Surrogate-model predictions

- tetragonal Ti2N(210) deposited on orthorhombic Sr3As4(010): estimated r²SCAN+rVV10 (remark: this method failed a lab check: work of separation) work of separation 2.3 J/m²
- tetragonal WSi2(110) deposited on orthorhombic TiGe2(010): estimated r²SCAN+rVV10 work of separation 2.6 J/m²
- cubic Nb(110) deposited on tetragonal CuAlS2(101): estimated r²SCAN+rVV10 (remark: this method failed a lab check: work of separation) work of separation 2.3 J/m²
- monoclinic BiO2(100) deposited on orthorhombic AlGaN2(100) [wurtzite (11-20)]: estimated r²SCAN+rVV10 work of separation 1.7 J/m²
- P63/mmc C(0001) on Pm-3m YB6(110): estimated r²SCAN+rVV10 work of separation 0.6 J/m²
- hexagonal Hf5Ge3(10-10) deposited on cubic KCl(110): estimated r²SCAN+rVV10 (remark: this method failed a lab check: work of separation) work of separation 0.6 J/m²
- cubic Nb3Au(100) deposited on tetragonal ZrO2(001): estimated r²SCAN+rVV10 (remark: this method failed a lab check: work of separation) work of separation 2.4 J/m²
- R-3m Sb2Te3(0001) on F-43m BN(110): estimated r²SCAN+rVV10 work of separation 0.3 J/m²
- hexagonal Os(10-10) deposited on orthorhombic ZrGe2(021): estimated r²SCAN+rVV10 work of separation 4 J/m²
- cubic LiAlSi(100) deposited on orthorhombic KAuO2(010): estimated r²SCAN+rVV10 work of separation 1.4 J/m²
- cubic TiTc(111) deposited on hexagonal Mg(0001): estimated r²SCAN+rVV10 work of separation 2.7 J/m²
- cubic K(100) deposited on tetragonal TiAl3(112): estimated r²SCAN+rVV10 work of separation 0.7 J/m²
- tetragonal Y2BiO2(001) deposited on cubic FeRh(100): estimated r²SCAN+rVV10 work of separation 2.8 J/m²
- rhombohedral PdCoO2(01-12) deposited on cubic HfC(100): estimated r²SCAN+rVV10 work of separation 1.5 J/m²
- P6222 NbGe2(0001) on R-3m LiPb(10-11): estimated r²SCAN+rVV10 work of separation 1.5 J/m²
- tetragonal W5Si3(101) deposited on rhombohedral MoS2(0001): estimated r²SCAN+rVV10 (remark: this method failed a lab check: work of separation) work of separation 1.1 J/m²